formula, space group, functional, unscreened plasma energy of free electrons [eV]
Ba3Al2Te4, C2/m, ML-r²SCAN+rVV10, 1.36